Neural-network predictions for real and hypothetical materials (not simulated directly):

Ag2HgSnTe2Se2 in C2 by ML-HSE06+D3 => estimated electronic band gap 0.51 eV
Al0.375Ga0.625As0.4375P0.5625/GaAs0.375Sb0.625 on GaAs(001) by ML-HSE06 with spin–orbit coupling (remark: this method failed a lab check) => Ec(GaAs0.375Sb0.625) - Ec(Al0.375Ga0.625As0.4375P0.5625) 0.04 eV
Cu21Ge4Ir3Pd7 in P-3m1 by ML-DFT (r2SCAN) => enthalpy of formation -0.09 eV/atom
TiSb2 contact on AlAs(001) by ML-DFT (r2SCAN) => areal energy density of the interface 0.99 J/m^2
bilayer TaPd2Te2 by ML-r2SCAN+rVV10 (remark: this method failed a lab check) => reversible work of separation per unit interface area 0.374 J/m^2
Ca2 Mn1 N2(0001) in P-3m1 by ML-r2SCAN+rVV10 => surface energy γ 0.69 J/m^2
NiAs contact on InAlP2(110) by ML-DFT (r2SCAN) => areal energy density of the interface 0.83 J/m^2
cubic PbSe(110) covered by cubic NaCl(110), lattice match 3 by ML-r2SCAN+rVV10 with HSE06 band edges => Ev(NaCl) - Ev(PbSe) -3.41 eV
Bi2 Sc3 Te1(010) in Immm by ML-DFT (r2SCAN) => work function 3.60 eV
H7 N3 Pt2 S1 in P2_1/c by ML-r2SCAN+rVV10 => conduction-band effective mass 0.91 m₀
cubic Ge(110) covered by cubic Cs2TeCl6(110), lattice match 2 by ML-r2SCAN+rVV10 with HSE06 band edges => Ev(Cs2TeCl6) - Ev(Ge) -2.45 eV
Cr4 Ge1 O18 Ti5 in P-1 by ML-r2SCAN+U => enthalpy of formation -2.82 eV/atom
VSn2 contact on β-Ga2O3(-201) by ML-DFT (r2SCAN) => areal energy density of the interface 0.53 J/m^2
Cu2Al2SeS3 in C2, Mg on Al's site by ML-r2SCAN with HSE06 band edges (remark: further charges may be stable) => acceptor level (0/-) above Ev 0.20 eV
Ge1 Ru3 Y2 in R-3m by ML-DFT (r2SCAN) => bulk modulus K 155 GPa
amorphous Al0.57Zr0.23Hf0.2Ox by ML-r2SCAN+rVV10 (remark: a learned potential made the glass) => density 5.31 g/cm3
CdInAlTe4 in I-4, (110) surface by ML-DFT (r2SCAN) => surface energy γ 0.40 J/m^2
amorphous Sn70Ga21Fe9 oxide by ML-r2SCAN+rVV10 (remark: a learned potential made the glass) => ΔE_form -1.80 eV/atom
Si1 V2 in Pnma, vanadium–silicon anti-site defect pair, charge: 0 by ML-DFT (r2SCAN) => energy cost of swapping two nearby atoms 2.94 eV
rhombohedral RbLuO2(10-14) with a monoclinic Y2GeO5(20-1) overlayer, lattice match 3 by ML-r2SCAN+rVV10 (remark: this method failed a lab check) => work of separation (WoS) 1.06 J/m^2
amorphous NbLaO4 on 1L-WSe2 by ML-r2SCAN with hybrid band edges (remark: a learned potential made the glass; this method failed a lab check) => conduction band offset (NbLaO4 relative to WSe2) 1.40 eV
La1 Pd2 Si2(001) in I4/mmm by an ML model of the study of adsorption in HSE06 (starting from r2SCAN+rVV10's structures) => HSE06 ΔE_ads(O) -1.84 eV
Mg1 Mn1 O2 in R-3m by ML-hybrid DFT (HSE06) => high-frequency relative permittivity 3.68
Co1 O8 P2 V1 in P2_1/m by ML-r2SCANh => high-frequency relative permittivity 3.76
Li in Co at 800 K by ML-DFT (r2SCAN) => intergranular segregation free energy -0.23 eV
1L-SnSe2 in contact with AuIn2(111) by ML-r2SCAN+rVV10 with HSE06 band edges (remark: this method failed a lab check) => ΦBn 0.04 eV
Fm-3m HfN(100) on P61 In2Se3(10-10) by ML-r2SCAN+rVV10 with HSE06 band edges (remark: this method failed a lab check) => ΦBn 0.37 eV
Ni2FeO4 in Fd-3m, neutral Fe vacancy, Fe-rich by ML-r2SCAN+U => formation energy E_f 5.49 eV
Ca5 In2 O6 in R-3m by an ML model of a calculation of effective masses (r2SCAN on HSE06's structure, without spin-orbit coupling) => average hole effective mass 0.89 m₀
In1 Pt9 Ta2 in P4/mmm by ML-DFT (r2SCAN) => mean linear CTE at 300 K 9.0 ppm/°C
crystalline Ta3Ru deposited on amorphous HfO2, with 4.5 interfacial O atoms per nm² by ML-DFT (r2SCAN) (remark: a learned potential made the glass; this method failed a lab check) => gate electrode EWF 4.01 eV
CaSi on H-terminated diamond(111) by ML-DFT (r2SCAN) => areal energy density of the interface -0.36 J/m^2